Neural-network predictions for known or invented materials (not simulated directly).

When the (101) surface of Ge2Cu2In [P42/mnm] is calculated with ML-RPBE, the adsorption energy of N by RPBE is 1.10 eV.
We ran ML-RPBE on the (0001) surface of Ti2BN [P63/mmc] and found that its adsorption energy of OH by RPBE is -2.46 eV.
We ran an ML model of the study of adsorption in HSE06+D4 (starting from r²SCAN's structures) on the (11-1) surface of AlAg2La8 [C2/m] and found that its adsorption energy of CO by HSE06+D4 is -2.89 eV.
We ran an ML model of the study of adsorption in HSE06+D4 (starting from r²SCAN's structures) on the (110) surface of Al3Ni5 [P4/mmm] and found that its adsorption energy of H by HSE06+D4 is -0.92 eV.
We ran ML-RPBE on the (001) surface of Mg6IrPt5 [P2/m] and found that its adsorption energy of H by RPBE is -0.64 eV.
When the (0001) surface of PtSe [R-3m] is calculated with ML-RPBE, the adsorption energy of Cl by RPBE is 0.53 eV.
When the (10-12) surface of Ni9Cu3Sc28 [P-31m] is calculated with an ML model of the study of adsorption in HSE06+D4 (starting from r²SCAN's structures), the adsorption energy of H by HSE06+D4 is -1.30 eV.
When the (311) surface of PbY2Te [Pmma] is calculated with ML-RPBE, the adsorption energy of CO by RPBE is -0.77 eV.
When the (001) surface of Cs2Se4O9 [I-42d] is calculated with an ML model of the study of adsorption in HSE06 (starting from r²SCAN+rVV10's structures), the adsorption energy of O by HSE06 is 3.35 eV.
We ran ML-r2SCAN meta-GGA on the (0001) surface of Pd3Rh2 [R-3m] and found that its adsorption energy of O by r2SCAN is 1.26 eV.
We ran an ML model of the study of adsorption in HSE06 (starting from r²SCAN's structures) on the (10-1) surface of YSc2AsSe3 [P21/m] and found that its adsorption energy of H by HSE06 is 0.65 eV.
When the (100) surface of Ga4Ge3 [C2/m] is calculated with ML-RPBE, the adsorption energy of H by RPBE is 0.21 eV.
We ran an ML model of the study of adsorption in HSE06 (starting from r²SCAN's structures) on the (014) surface of Cu3SbSe4 [Pmn21] and found that its adsorption energy of S by HSE06 is 0.71 eV.
We ran an ML model of the study of adsorption in HSE06+D4 (starting from r²SCAN+rVV10's structures) on the (01-12) surface of Ta3ScN6 [P31] and found that its adsorption energy of H by HSE06+D4 is -0.78 eV.
We ran ML-RPBE on the (100) surface of SmNdTe3 [Pnma] and found that its adsorption energy of H by RPBE is 0.76 eV.
When the (110) surface of ErAu2 [I4/mmm] is calculated with an ML model of the study of adsorption in HSE06 (starting from r²SCAN's structures), the adsorption energy of H by HSE06 is -0.04 eV.
When the (011) surface of NbNaRb2Se4 [Fddd] is calculated with ML-RPBE, the adsorption energy of H by RPBE is 1.01 eV.
When the (001) surface of In3Ir2La3 [Pnma] is calculated with ML-RPBE, the adsorption energy of O by RPBE is -1.57 eV.
We ran ML-RPBE on the (110) surface of Ta14W2Sb [I4/mmm] and found that its adsorption energy of N by RPBE is -2.60 eV.
When the (301) surface of Cu8Au [I4/mmm] is calculated with ML-RPBE, the adsorption energy of H by RPBE is -0.12 eV.
When the (110) surface of CuAg4U [F-43m] is calculated with an ML model of the study of adsorption in HSE06+D4 (starting from r²SCAN's structures), the adsorption energy of H by HSE06+D4 is -0.48 eV.
We ran an ML model of the study of adsorption in HSE06+D4 (starting from r²SCAN's structures) on the (110) surface of Fe3Co2Al3 [P4/mmm] and found that its adsorption energy of H by HSE06+D4 is -0.86 eV.
When the (100) surface of AgTi2As4 [Fd-3m] is calculated with ML-RPBE, the adsorption energy of N by RPBE is 0.38 eV.
We ran ML-RPBE on the (110) surface of Na3TaS4 [P-43m] and found that its adsorption energy of H by RPBE is 1.12 eV.